Estimates, from a fitted model

For each compound: ML-estimated bulk modulus [gigapascals]; ML-estimated shear modulus G [gigapascals]; ML-estimated Young's modulus [GPa]; ML-estimated Debye temperature [K]; ML-estimated thermal conductivity k [W/m·K]
CoZrCl₆: 12.3 10.0 24 200 1.36
In₂CuS₄: 69 23.6 63 250 1.97
ZrLi₄Si₂: 48.9 33.5 79 450 2.68
caesium tungstate: 22.3 8.9 23 150 1.13
cesium hexabromoselenate(IV) (space group Fm3̄m): 14.0 7.1 18 120 0.500
Pd0.76W0.24: 233 97 260 330 30.9
NiSnO₃: 185 83 220 510 10.3
YbSe₂S: 48.1 23.1 58 200 3.97
Ga₂SiO₅: 147 77 200 600 6.5
Ag₃Tl₄Eu₃S₈: 41.6 17.1 44 170 0.76
SnNi2Sb2 (space group I4/mmm): 97 41.5 110 260 30.5
PbBrO: 43.9 16.3 42 150 0.86
CeNi6 (space group Pm-3m): 156 64 180 370 29.6
InSCl: 23.6 14.1 36 200 1.97
Cu₂.₂₅Ag₀.₇₅N₀.₉₈O₀.₀₅ (space group Pm3̄m): 107 37.4 100 270 3.20
Ba₃Cr₂Si₃O₁₂: 109 54 140 460 2.88
W2AlN: 263 120 300 400 21.4
ScB₂N₂: 177 129 320 840 40.2
Pr₂Ge₂O₇: 126 53 140 420 2.16
YPSO₇: 70 31.3 80 420 2.82
Fe₂Cu₁₈Ge₃: 137 52 150 330 28.6
Tm₂P: 82 47.3 120 270 11.2
ruthenium dinitride: 339 210 508 710 74
Re₂As: 269 133 330 380 17.1